| Formula | Space group | Method | Smallest vertical gap relative to the band gap Eg, both from DD-r2SCANH [eV] |
|---|---|---|---|
| Li₂Hf₃Tl₅In₂Cu₃S₁₅ | P-1 | ML-DD-r2SCANH with spin-orbit coupling | 0.069 |
| Li₃Al₃Ni₃B₂F₂₄ | P2₁ | ML-DD-r2SCANH | 0.013 |
| Y₂AlGe₃N₇ | P2₁ | ML-DD-r2SCANH with spin-orbit coupling | 0.018 |
| Al₈Zn₁₆Si₇SnGe₈As₄₀ | P-1 | ML-DD-r2SCANH with spin-orbit coupling | 0.021 |
| Cs3KRe2N6 | Cm | ML-DD-r2SCANH with spin-orbit coupling | 0.044 |
| Ag₂CdGeSeO₃ | Cm | ML-DD-r2SCANH with spin-orbit coupling | 0.130 |
| RbNaSn₆As₆ | Pmc2₁ | ML-DD-r2SCANH with spin-orbit coupling | 0.119 |
| Li₂MgCu₂Se₃ | Aem2 | ML-DD-r2SCANH with spin-orbit coupling | 0.005 |
| W₂Ta₂O₁₁ | R32 | ML-DD-r2SCANH with spin-orbit coupling | 0.020 |
| Li₂Ti₆O₁₃ | C2/m | ML-DD-r2SCANH with spin-orbit coupling | 0.062 |
| Cs₃HRe₂N₆ | Cm | ML-DD-r2SCANH with spin-orbit coupling | 0.055 |
| Ba₂Mg₃H₁₀ | C2/m | ML-DD-r2SCANH with spin-orbit coupling | 0.296 |